Estimated by a model fitted to DFT

- KYS₂(0001)/t-HfO₂(100) interface: ML-predicted r²SCAN+rVV10 interface separation energy 0.3 J m⁻²
- Pa(110)/CuScO₂(11-20) interface: ML-predicted r²SCAN+rVV10 (remark: this method failed a lab check: work of separation) interface separation energy 2.91 J m⁻²
- KI(110)/AgGaSe₂(110) interface: ML-predicted r²SCAN+rVV10 interface separation energy 0.26 J m⁻²
- MgPSe₃(0001)/YI₃(0001) interface: ML-predicted r²SCAN+rVV10 interface separation energy 0.18 J m⁻²
- Mo₃Si(100)/HfB₂(11-20) interface: ML-predicted r²SCAN+rVV10 interface separation energy 5.05 J m⁻²
- OsSi(100)/MgTa₂O₆(100) interface: ML-predicted r²SCAN+rVV10 interface separation energy 1.51 J m⁻²
- Pm-3m ScRh3(100) on F-43m DyNiSb(100): ML-predicted r²SCAN+rVV10 (remark: this method failed a lab check: work of separation) interface separation energy 3.52 J m⁻²
- YRh₂(111)/K₂Pt(111) interface: ML-predicted r²SCAN+rVV10 (remark: this method failed a lab check: work of separation) interface separation energy 1.63 J m⁻²
- NdZn(110)/KAgO(110) interface: ML-predicted r²SCAN+rVV10 (remark: this method failed a lab check: work of separation) interface separation energy 1.49 J m⁻²
- RuAl(110) on a Ta-terminated tungsten carbide-structured TaN(10−11) substrate: ML-predicted r²SCAN+rVV10 (remark: this method has passed no lab check, and failed one on pairs that react) work of interfacial separation per unit area 4.5 J m⁻²
- P6/mmm TiB2(10-11) on Pm-3m ScRh3(100): ML-predicted r²SCAN+rVV10 interface separation energy 5.21 J m⁻²
- SrHg(100)/AgLaOS(102) interface: ML-predicted r²SCAN+rVV10 (remark: this method failed a lab check: work of separation) interface separation energy 1.38 J m⁻²
- PtCoO₂(0001)/NiSb(10-10) interface: ML-predicted r²SCAN+rVV10 interface separation energy 3.8 J m⁻²
- Pm-3m LaPd3(100) on P21/c MoO2(010): ML-predicted r²SCAN+rVV10 interface separation energy 2 J m⁻²
- Ru(10-10)/SrCN₂(11-20) interface: ML-predicted r²SCAN+rVV10 (remark: this method failed a lab check: work of separation) interface separation energy 1.25 J m⁻²
- RuAl(110) on a Ga-terminated Ti₂GaC(0001) substrate: ML-predicted r²SCAN+rVV10 (remark: this method has passed no lab check, and failed one on pairs that react) work of interfacial separation per unit area 3.81 J m⁻²
- Pt₂B(0001)/Ti₃AlC₂(0001) interface: ML-predicted r²SCAN+rVV10 interface separation energy 5.98 J m⁻²
- Pt(111) on an AlF₃(11−20) substrate: ML-predicted r²SCAN+rVV10 (remark: this method failed a lab check: a work of adhesion's change between two substrates) work of interfacial separation per unit area 0.32 J m⁻²
- Ir₂P(100)/Ba₂TiO₄(001) interface: ML-predicted r²SCAN+rVV10 (remark: this method failed a lab check: work of separation) interface separation energy 1.18 J m⁻²
- Pt3Sn(111) on LiCl(001) (rock salt structure): ML-predicted r²SCAN+rVV10 (remark: this method failed a lab check: a work of adhesion's change between two substrates) work of interfacial separation per unit area 0.41 J m⁻²
- PtSi(100)/LaH₂(111) interface: ML-predicted r²SCAN+rVV10 interface separation energy 2.5 J m⁻²
- I-4 Ni3P(101) on P63/mmc V2AlC(0001): ML-predicted r²SCAN+rVV10 interface separation energy 4.77 J m⁻²
- P4/nmm HfSiS(001) on I4/mcm Mo5Si3(100): ML-predicted r²SCAN+rVV10 interface separation energy 1.95 J m⁻²
- AuSn₄(010)/CdTe(100) interface: ML-predicted r²SCAN+rVV10 (remark: this method failed a lab check: work of separation) interface separation energy 0.47 J m⁻²